## Zn$_{0.875}$Cd$_{0.125}$O/GaN heterojunction on Al$_{0.6875}$Ga$_{0.3125}$N(10$\bar{1}$0)
ML-HSE06 with spin–orbit coupling results
remark: this method failed a lab check
valence-band offset (Cd$_{0.125}$Zn$_{0.875}$O minus GaN): 0.18 eV

## amorphous Ni0.5Ta0.5O1.5N0.17 on 4H-SiC
ML-r2SCAN with hybrid band edges results
remark: a learned potential made the glass; this method failed a lab check
conduction-band offset ΔE$_{c}$ (Ni$_{0.5}$Ta$_{0.5}$O$_{1.5}$N$_{0.17}$ relative to 4H-SiC): 0.29 eV

## BeZn2SnAsP5 [P21/c], P vacancy
ML-HSE06 results
remark: further charges may be stable
charge-state transition level (0/1-) referenced to the VBM: 0.83 eV

## Bi$_{4}$O$_{6}$S$_{4}$ [P$\bar{1}$]
ML-HSE06 results
predicted band gap E$_{g}$: 1.83 eV